Estimated by a model fitted to DFT

[ML-r²SCAN+rVV10] orthorhombic niobium monoboride (010) covered by fcc aluminum(110): work of separation = 3.76 J/m²
[ML-r²SCAN+rVV10] monoclinic hafnium trisulfide (001) covered by cubic strontium fluoride (111): work of separation = 0.29 J/m²